Surrogate-model predictions

Task: estimate the ML-predicted r2SCAN+rVV10 result for P63/mmc Ti2AlN(10-10) on Pm-3m TmAu(110).
Answer: work of separation 1.87 J/m²

Task: estimate the ML-predicted r2SCAN+rVV10 result for P6/mmm NbB2(0001) on P6422 TaSi2(0001).
Answer: work of separation 5.24 J/m²

Q: What does ML-predicted r2SCAN+rVV10 give for the orthorhombic PdGe (011)/cubic ScSb (100) interface?
A: The work of separation is 1.16 J/m².

Task: estimate the ML-predicted r2SCAN+rVV10 result for the monoclinic Ga2Se3 (010)/tetragonal CuGaSe2 (110) interface.
Answer: work of separation 1.11 J/m²

Q: What does ML-predicted r2SCAN+rVV10 give for the tetragonal ZrO2 (001)/orthorhombic BiVO4 (010) interface?
A: The work of separation is 2.14 J/m².

Q: What does ML-predicted r2SCAN+rVV10 give for Fm-3m Ir(111) on Fm-3m Li2Se(111) (remark: this method failed a lab check: work of separation)?
A: The work of separation is 1.04 J/m².

Task: estimate the ML-predicted r2SCAN+rVV10 result for the cubic Ir (100)/hexagonal K3P (0001) interface (remark: this method failed a lab check: work of separation).
Answer: work of separation 1.01 J/m²

Task: estimate the ML-predicted r2SCAN+rVV10 result for the cubic V3Sb (110)/cubic ScPt3 (111) interface.
Answer: work of separation 4.71 J/m²